Properties predicted by machine learning for known or invented materials (not calculations).

orthorhombic Ni3Ge2 (space group Pmma) was studied in ML-r²SCAN, where its dip position in the reflection spectrum equals 403 nm.
Within ML-r²SCAN+rVV10 and r²SCAN, orthorhombic V2Si14Se7O40 (space group Aem2) is found to have a mean LO phonon frequency ω_LO of 76.8 meV.